Calculated results with some random noise added

Task: estimate the approximate DFT-HSE06 result for C on P's site next to Cd on In's site in zinc-blende InP (F-43m) (remark: C_P–Cd_In(+2) can rearrange into a lower defect; the host may rearrange around C_P–Cd_In(+2); C_P–Cd_In can rearrange into a lower defect).
Answer: Ec − ε(+2/−1) 1.17 eV

Q: What does approximate DFT-r2SCAN give for interstitial Ni (Ni_i) diffusion in orthorhombic Si2N2O (q=0)?
A: The migration barrier height along [0 0 1] is 0.56 eV.

Task: estimate the approximate DFT-HSE06 result for a defect pair of a Si-on-C antisite and a C vacancy defect in 4H-SiC (P63mc) (remark: Si_C–v_C can rearrange into a lower defect).
Answer: binding energy of the complex ((Si_C–Vac_C)^0 from Si_C^0 + Vac_C^0, energy cost of separating the pair) 1.64 eV

Task: estimate the approximate DFT-HSE06 result for a defect pair of a Nb atom occupying a Hf lattice site and a S atom occupying an O lattice site in m-HfO2 (remark: some electrons of Nb_Hf–S_O(-2) may be the host's own; a level of Nb_Hf–S_O may be missing).
Answer: ε(−1/−2) − Ev 5.43 eV

Task: estimate the approximate DFT-HSE06 result for a Li atom occupying an Al lattice site in AlN (aluminum nitride).
Answer: ε(−1/−2) − Ev 1.76 eV

Q: What does approximate DFT-HSE06 give for a defect pair of a Sb atom occupying a Sn lattice site and a Sn vacancy defect in rutile SnO2 (P42/mnm) (remark: Sb_Sn–v_Sn can rearrange into a lower defect; v_Sn(-4) may not be converged; v_Sn can rearrange into a lower defect)?
A: The binding energy of the complex (n-type limit, EF = Ec, energy cost of separating the pair) is 2.18 eV.

Q: What does approximate DFT-HSE06 give for Hf on Ge's site next to P on Ge's site in alpha-quartz GeO2 (P3121)?
A: The binding energy of the complex (neutral defects, energy cost of separating the pair) is 0.54 eV.

Q: What does approximate DFT-HSE06 give for a defect pair of a N atom occupying an O lattice site and the H interstitial in m-ZrO2?
A: The ε(0/−2) − Ev is 4.58 eV.

Task: estimate the approximate DFT-HSE06 result for Hf on Si's site next to Hf on Si's site in alpha-quartz SiO2 (P3221).
Answer: binding energy of the complex ((Hf_Si–Hf_Si)^-1 from Hf_Si^-1 + Hf_Si^0, energy cost of separating the pair) 0.53 eV

Task: estimate the approximate DFT-HSE06 result for interstitial Ru (Ru_i) diffusion in anatase TiO2 (q=+2).
Answer: energy barrier for three-dimensional migration 1.58 eV

Task: estimate the approximate DFT-r2SCAN result for interstitial Ca (Ca_i) diffusion in zinc-blende BAs (q=+2).
Answer: energy barrier for three-dimensional migration 2.52 eV

Q: What does approximate DFT-HSE06 give for W on Hf's site next to a vacancy of O in HfZrO4 (Pc) (an ordered alloy)?
A: The ε(0/−2) − Ev is 4.71 eV.

Task: estimate the approximate DFT-HSE06 result for Ge on C's site next to a vacancy of C in C (Fd-3m).
Answer: binding energy of the complex (EF = Ev + Eg/2, energy cost of separating the pair) 6.32 eV

Task: estimate the approximate DFT-HSE06 result for P on S's site next to a vacancy of Mo in 2H-MoS2 (P63/mmc) (remark: P_S–v_Mo(-3) may not be converged; P_S–v_Mo can rearrange into a lower defect; v_Mo(-3) may not be converged).
Answer: binding energy of the complex (n-type limit, EF = Ec, energy cost of separating the pair) 0.69 eV

Q: What does approximate DFT-HSE06 give for a defect pair of an Y atom occupying an Al lattice site and the H interstitial in sapphire (Al2O3)?
A: The binding energy of the complex (EF = Ev + Eg/2, energy cost of separating the pair) is 0.39 eV.

Q: What does approximate DFT-HSE06 give for interstitial Ca (Ca_i) diffusion in GaN (gallium nitride) (q=+2)?
A: The migration barrier in the (0 0 1) plane is 1.04 eV.

Task: estimate the approximate DFT-HSE06 result for a defect pair of a Ga-on-Sb antisite and a Zn atom occupying a Ga lattice site in GaSb (gallium antimonide) (remark: Ga_Sb(-1) may not be converged).
Answer: binding energy of the complex ((Ga_Sb–Zn_Ga)^-2 from Ga_Sb^-1 + Zn_Ga^-1, energy cost of separating the pair) -0.31 eV

Task: estimate the approximate DFT-HSE06 result for a defect pair of a Si atom occupying a Zn lattice site and a Sn atom occupying a Zn lattice site in ZnO (zinc oxide) (remark: Si_Zn–Sn_Zn(+4) may not be converged).
Answer: binding energy of the complex ((Si_Zn–Sn_Zn)^+4 from Si_Zn^+2 + Sn_Zn^+2, energy cost of separating the pair) -1.26 eV

Task: estimate the approximate DFT-HSE06 result for a defect pair of a S atom occupying a P lattice site and a Te atom occupying a P lattice site in GaP (gallium phosphide).
Answer: binding energy of the complex ((S_P–Te_P)^+2 from S_P^+1 + Te_P^+1, energy cost of separating the pair) -0.52 eV

Task: estimate the approximate DFT-HSE06 result for a defect pair of P at a substitutional site and P at a substitutional site in Ge.
Answer: binding energy of the complex ((P_Ge–P_Ge)^0 from P_Ge^+1 + P_Ge^+1 + 2 e⁻, energy cost of separating the pair) 0.16 eV

Task: estimate the approximate DFT-HSE06 result for a defect pair of a Sn atom occupying an In lattice site and a W atom occupying an In lattice site in c-In2O3.
Answer: binding energy of the complex ((Sn_In–W_In)^+3 from Sn_In^+1 + W_In^+3 + e⁻, energy cost of separating the pair) -0.89 eV

Q: What does approximate DFT-HSE06 give for a defect pair of a Hf atom occupying a Si lattice site and a Mg atom occupying a Si lattice site in beta-Si3N4 (P63/m) (remark: some electrons of Hf_Si(-2) may be the host's own)?
A: The binding energy of the complex (n-type limit, EF = Ec, energy cost of separating the pair) is -1.56 eV.

Task: estimate the approximate DFT-HSE06 result for As migration by the interstitial mechanism in SrTiO3 (I4/mcm) (tetragonal, charge +5).
Answer: energy barrier for three-dimensional migration 1.84 eV

Task: estimate the approximate DFT-r2SCAN result for migration of the Ti_Ta–Vac_Ta pair in WC-type TaN.
Answer: migration barrier in the (0 0 1) plane 3.46 eV

Task: estimate the approximate DFT-HSE06 result for a defect pair of a Hf atom occupying an Al lattice site and an O vacancy defect in rhombohedral perovskite AlLaO3.
Answer: binding energy of the complex ((Hf_Al–Vac_O)^0 from Hf_Al^+1 + Vac_O^0 + e⁻, energy cost of separating the pair) 0.75 eV

Q: What does approximate DFT-HSE06 give for a defect pair of a B atom occupying a Mg lattice site and a Sc atom occupying a Mg lattice site in MgO (magnesium oxide)?
A: The ε(+1/0) − Ev is 5.56 eV.

Task: estimate the approximate DFT-HSE06 result for a defect pair of an Ag atom occupying a Zn lattice site and a Na atom occupying a Zn lattice site in zinc-blende ZnS (F-43m).
Answer: binding energy of the complex ((Ag_Zn–Na_Zn)^0 from Ag_Zn^+1 + Na_Zn^-1, energy cost of separating the pair) 1.04 eV

Q: What does approximate DFT-r2SCAN give for F migration by the interstitial mechanism in ZrSiO4 (I41/amd) (zircon-type, charge -1)?
A: The migration barrier height along [0 0 1] is 0.07 eV.

Task: estimate the approximate DFT-r2SCAN result for migration of the Cr_Ag–Vac_Ag pair in Ag.
Answer: energy barrier for three-dimensional migration 0.98 eV

Q: What does approximate DFT-HSE06 give for Hf on La's site next to N on O's site in hexagonal La2O3 (P-3m1) (remark: Hf_La–N_O(+5) may not be converged)?
A: The ε(+5/+3) − Ev is 1.35 eV.

Q: What does approximate DFT-HSE06 give for a defect pair of a Be atom occupying an Al lattice site and the H interstitial in AlAs (aluminum arsenide) (remark: Be_Al–H_i(-2) is lower with its parts further apart)?
A: The binding energy of the complex ((Be_Al–H_i)^-2 from Be_Al^-1 + H_i^-1, energy cost of separating the pair) is -0.52 eV.

Task: estimate the approximate DFT-r2SCAN result for migration of the Si_Zn–Vac_Zn pair in ZnSe (zinc selenide) (q=0).
Answer: energy barrier for three-dimensional migration 2.12 eV